Neural-network predictions for real and hypothetical materials (not simulated directly)

At the ML-r²SCAN level, a WTa electrode on amorphous SiO<sub>2</sub> (remark: a learned potential made the glass) shows a rigid work of separation of 2.37 J/m2.